Learned estimates of DFT results for possibly hypothetical materials:

Ca3Hg2Te3Pd4Au5 (No. 119) by ML-r2SCAN => daylight transmittance of a 10 nm film 32 %
Hf4IrZn intermetallic (No. 123) by ML-r2SCAN => daylight transmittance of a 10 nm film 21 %
Hf3C2N (No. 71) by ML-r2SCAN => daylight transmittance of a 10 nm film 59 %
IrVSb (I4/mmm) by ML-r2SCAN => daylight transmittance of a 10 nm film 19 %
Hf2Nb intermetallic (No. 156) by ML-r2SCAN => daylight transmittance of a 10 nm film 27 %
Ba2In2Sb2P (No. 2) by ML-r²SCAN+rVV10 => daylight transmittance of a 10 nm film 33 %
Ti4RuRh3 intermetallic (No. 123) by ML-r2SCAN => daylight transmittance of a 10 nm film 24 %
gallium telluride Ga8Te (No. 139) by ML-r²SCAN+rVV10 => daylight transmittance of a 10 nm film 10 %
MgTh4Pd15 intermetallic (No. 123) by ML-r2SCAN => daylight transmittance of a 10 nm film 15 %
TaNbCTe2 (No. 156) by ML-r²SCAN+rVV10 => daylight transmittance of a 10 nm film 33 %
La4ScZn5 intermetallic (No. 123) by ML-r2SCAN => daylight transmittance of a 10 nm film 23 %
Ni2Sn intermetallic (No. 129) by ML-r2SCAN => daylight transmittance of a 10 nm film 32 %
Ca5AgNi4 (C2/m) by ML-r2SCAN => daylight transmittance of a 10 nm film 36 %
hafnium zirconium cobalt carbide Hf10Zr3CoC6 (No. 25) by ML-r2SCAN => daylight transmittance of a 10 nm film 32 %
CaMgAg6 intermetallic (No. 25) by ML-r2SCAN => daylight transmittance of a 10 nm film 45 %
Ga2Fe5Sn4Pd5 intermetallic (No. 216) by ML-r2SCAN => daylight transmittance of a 10 nm film 28 %